crystal  symmetry  method  result
cubic manganese mononitride (MnN)  Fm-3m  ML-DFT-r2SCAN  average linear thermal expansion coefficient at 300 K 9.6 10⁻⁶/K
orthorhombic CaScZnBC2F2  Fmmm  ML-r2SCAN, quasi-harmonic to first order  average linear CTE at 300 K (r2SCAN) 10.5 10⁻⁶/K
Ti3Mo2Ir  P-4m2  ML-DFT-r2SCAN  average linear thermal expansion coefficient at 300 K 6.7 10⁻⁶/K
SrV2SiO8  P-3  ML-r2SCAN, quasi-harmonic to first order  average linear CTE at 300 K (r2SCAN) 13.6 10⁻⁶/K
MnTlLi2  R-3m  ML-r2SCAN+rVV10, quasi-harmonic to first order  average linear CTE at 300 K (r2SCAN) 29.9 10⁻⁶/K
CaZn2AlSi  Imm2  ML-DFT-r2SCAN  average linear thermal expansion coefficient at 300 K 15.7 10⁻⁶/K
cubic Mg3ZnSe4  P-43m  ML-r2SCAN+rVV10  average linear thermal expansion coefficient at 300 K 5.8 10⁻⁶/K
monoclinic CaPtO3  P21/m  ML-r2SCAN, quasi-harmonic to first order  average linear CTE at 300 K (r2SCAN) 7.5 10⁻⁶/K
hexagonal Y2PtAl3  P63/mmc  ML-DFT-r2SCAN  average linear thermal expansion coefficient at 300 K 10.5 10⁻⁶/K
Ba2MgSeO6  Fm-3m  ML-DFT-r2SCAN  average linear thermal expansion coefficient at 300 K 12.5 10⁻⁶/K
orthorhombic yttrium fluoride (YF3)  Cmcm  ML-DFT-r2SCAN  average linear thermal expansion coefficient at 300 K 13.7 10⁻⁶/K
cubic Ga7AlAs8  F-43m  ML-r2SCAN+rVV10  average linear thermal expansion coefficient at 300 K 5.9 10⁻⁶/K